Rough figures, taken from calculations and perturbed at random

Calculations on a H_i-Mg_B pair in h-BN with approximate HSE06 yield a binding energy (positive if they attract) (between neutral defects) of 5.22 eV.
Calculations on a H_i-Ti_Si pair in β-Si3N4 with approximate HSE06 yield a binding energy (positive if they attract) (between neutral defects) of 1.5 eV.
Calculations on a N_O-Ge_La pair in hexagonal La2O3 with approximate HSE06 (remark: some electrons of Ge_La–N_O(-4) may be the host's own) yield a binding energy (positive if they attract) (Ge_La(-3) + N_O(-1) → Ge_La–N_O(-4)) of 0.66 eV.
With approximate HSE06, we obtain for N on O's site next to a vacancy of O in monoclinic HfO2 (space group P21/c) a binding energy (positive if they attract) (between neutral defects) of 3.07 eV.
With approximate HSE06, we obtain for F on O's site next to Si on Y's site in cubic Y2O3 (space group Ia-3) a binding energy (positive if they attract) (F_O(+1) + Si_Y(+2) → F_O–Si_Y(+3)) of -0.5 eV.
With approximate HSE06, we obtain for a B_Si-Al_Si pair in low quartz (SiO2) a binding energy (positive if they attract) (Al_Si(-1) + B_Si(-1) → Al_Si–B_Si(-2)) of -0.92 eV.
With approximate HSE06, we obtain for a V_Si-P_Si pair in zircon-type ZrSiO4 (remark: P_Si–v_Si(+1) can rearrange into a lower defect; the host may rearrange around P_Si–v_Si(+1); P_Si–v_Si can rearrange into a lower defect; v_Si(0) can rearrange into a lower defect; the host may rearrange around v_Si(0); v_Si can rearrange into a lower defect) a binding energy (positive if they attract) (P_Si(+1) + v_Si(0) → P_Si–v_Si(+1)) of -0.35 eV.
Calculations on a Sb_Si-Al_Si pair in Si-I with approximate HSE06 yield a binding energy (positive if they attract) (Al_Si(-1) + Sb_Si(+1) → Al_Si–Sb_Si(0)) of 0.41 eV.